Machine-learning estimates, not calculations

We ran ML-estimated r²SCAN+rVV10 on Fm-3m Al(111) on P-6m2 LiPd(10-11) and found that its work of separation (WoS) is 2.88 J m-2.